Estimated by a model fitted to DFT

Within surrogate r2SCAN+rVV10, cubic SiGe(110)/rhombohedral Ba2NF(10-14) is found to have an ideal work of separation (W_sep) of 1.38 J m-2. cubic YZn(100)/cubic TiC(100) was studied in surrogate r2SCAN+rVV10, where its ideal work of separation (W_sep) equals 2.68 J m-2. cubic NiAl(111)/pyrochlore Bi2Ru2O7(111) was studied in surrogate r2SCAN+rVV10, where its ideal work of separation (W_sep) equals 3.09 J m-2. Within surrogate r2SCAN+rVV10, cubic LaB6(111)/B27-TiB(101) is found to have an ideal work of separation (W_sep) of 2.9 J m-2. Cc Cu2SnS3(010) on F-43m HoAuSn(110) was studied in surrogate r2SCAN+rVV10, where its ideal work of separation (W_sep) equals 1.7 J m-2. Within surrogate r2SCAN+rVV10, cubic YIr2(110)/cubic CdF2(110) (remark: this method failed a lab check: work of separation) is found to have an ideal work of separation (W_sep) of 2.55 J m-2. Within surrogate r2SCAN+rVV10, cubic MgAg(110)/tetragonal Sr4As2O(001) (remark: this method failed a lab check: work of separation) is found to have an ideal work of separation (W_sep) of 1.03 J m-2. cubic LiZn(111)/hexagonal Pd2Si(0001) was studied in surrogate r2SCAN+rVV10, where its ideal work of separation (W_sep) equals 2.28 J m-2. Within surrogate r2SCAN+rVV10, hexagonal Ti(10-11)/hexagonal BeO(10-10) (remark: this method failed a lab check: work of separation) is found to have an ideal work of separation (W_sep) of 1.62 J m-2. Within surrogate r2SCAN+rVV10, Ba(110) on PbO(001) (litharge structure) (remark: this method failed a lab check: a work of adhesion's change between two substrates) is found to have a separation work of 0.45 J m-2. TaN(10-10) (P-6m2)/tetragonal BaMoO4(101) was studied in surrogate r2SCAN+rVV10 (remark: this method failed a lab check: work of separation), where its ideal work of separation (W_sep) equals 0.38 J m-2. orthorhombic Ru2Si(010)/pyrochlore Gd2Ti2O7(110) was studied in surrogate r2SCAN+rVV10 (remark: this method failed a lab check: work of separation), where its ideal work of separation (W_sep) equals 1.06 J m-2. Within surrogate r2SCAN+rVV10, orthorhombic ScGe(010)/tetragonal Pt3Ge(101) is found to have an ideal work of separation (W_sep) of 3 J m-2. Within surrogate r2SCAN+rVV10, rock-salt ThSe(100)/cubic CaO(100) (remark: this method failed a lab check: work of separation) is found to have an ideal work of separation (W_sep) of 0.54 J m-2. Within surrogate r2SCAN+rVV10, hexagonal BaAg5(0001)/orthorhombic Fe3C(010) is found to have an ideal work of separation (W_sep) of 2.49 J m-2. Within surrogate r2SCAN+rVV10, fcc Co(100)/sulvanite-type Cu3VSe4(100) (remark: this method failed a lab check: work of separation) is found to have an ideal work of separation (W_sep) of 1.44 J m-2. Within surrogate r2SCAN+rVV10, orthorhombic ZrPtGe(001)/monoclinic Sr2Ru3O10(100) is found to have an ideal work of separation (W_sep) of 2.27 J m-2. antifluorite Rh2P(110)/cubic LaZn(110) was studied in surrogate r2SCAN+rVV10, where its ideal work of separation (W_sep) equals 3.22 J m-2. Within surrogate r2SCAN+rVV10, fcc Rh(100)/cubic V3Ge(110) is found to have an ideal work of separation (W_sep) of 6.4 J m-2. I41md NbAs(001) on P-4m2 AlInAs2(112) [zincblende (110)] was studied in surrogate r2SCAN+rVV10 (remark: this method failed a lab check: work of separation), where its ideal work of separation (W_sep) equals 2.48 J m-2. Within surrogate r2SCAN+rVV10, CuAu(101) on SiO2(110) (rutile structure) (remark: this method failed a lab check: a work of adhesion's change between two substrates) is found to have a separation work of 0.7 J m-2. Within surrogate r2SCAN+rVV10, Ni(001) on top of rutile-structured IrO2(101) (remark: this method has passed no lab check, and failed one on pairs that react) is found to have a separation work of 3.47 J m-2. hexagonal Re(0001)/δ-NbN(100) was studied in surrogate r2SCAN+rVV10, where its ideal work of separation (W_sep) equals 3.35 J m-2. tetragonal Ba2HfS4(110)/orthorhombic Ag2BaSnS4(010) was studied in surrogate r2SCAN+rVV10, where its ideal work of separation (W_sep) equals 0.69 J m-2.